ZrH on a ZnTe (001) substrate; ML-r²SCAN; interface energy 0.00 J/m²
CrB on InP(110); ML-r²SCAN; interface energy 1.92 J/m²
Ni3B on InGaAs2(110); ML-r²SCAN; interface energy 1.05 J/m²
Pt2Sn3 on diamond(001); ML-r²SCAN; interface energy 4.48 J/m²
NbRh on an AlGaN2 (10-10) substrate; ML-r²SCAN; interface energy 1.09 J/m²
V2AlC on a 3C-SiC (100) substrate; ML-r²SCAN; interface energy 1.44 J/m²
Cr3Si on BeTe(110); ML-r²SCAN; interface energy 2.31 J/m²
YGa6 on InGaP2(110); ML-r²SCAN; interface energy 0.13 J/m²
Nb3In on a Ga2AsP (001) substrate; ML-r²SCAN; interface energy 0.31 J/m²
NiAs on InAs(110); ML-r²SCAN; interface energy 0.85 J/m²
Cr3Si on a β-Ga2O3 (-201) substrate; ML-r²SCAN; interface energy 1.30 J/m²
Y on AlGaAs2(110); ML-r²SCAN; interface energy -2.97 J/m²
Sc3Si5 on an InGaP2 (110) substrate; ML-r²SCAN; interface energy 0.05 J/m²
Rh2Si on a 6H-SiC (000-1) substrate; ML-r²SCAN; interface energy 1.37 J/m²
Ba on a CdTe (001) substrate; ML-r²SCAN; interface energy -3.89 J/m²
TaNi2 on an AlAs (001) substrate; ML-r²SCAN; interface energy 1.15 J/m²
WRh3 on a ZnO (0001) substrate; ML-r²SCAN; interface energy 2.00 J/m²
CaBi2 on an AlN (0001) substrate; ML-r²SCAN; interface energy 1.20 J/m²
WSi2 on a 4H-SiC (0001) substrate; ML-r²SCAN; interface energy 2.44 J/m²
CoAl on a Cd2SeTe (001) substrate; ML-r²SCAN; interface energy 1.20 J/m²
CuGa2 on a GaN (000-1) substrate; ML-r²SCAN; interface energy 1.00 J/m²
TaS2 on an AlGaN2 (10-10) substrate; ML-r²SCAN; interface energy 1.40 J/m²
LaRh2 on Ge(111); ML-r²SCAN; interface energy -0.37 J/m²
Zn on an InP (110) substrate; ML-r²SCAN; interface energy 0.59 J/m²
PtZn on GaN(10-10); ML-r²SCAN; interface energy 1.65 J/m²
Ta2Ni on a BAs (110) substrate; ML-r²SCAN; interface energy 1.10 J/m²
Ni4B3 on a c-BN (001) substrate; ML-r²SCAN; interface energy 4.02 J/m²
RuO2 on AlAs(001); ML-r²SCAN; interface energy -4.29 J/m²
YRh5 on an AlGaN2 (000-1) substrate; ML-r²SCAN; interface energy 0.57 J/m²
HfSi2 on a CdS (000-1) substrate; ML-r²SCAN; interface energy -0.75 J/m²
Na on ZnO(000-1); ML-r²SCAN; interface energy -0.59 J/m²
Ta3B4 on a Cd2SeTe (001) substrate; ML-r²SCAN; interface energy 1.56 J/m²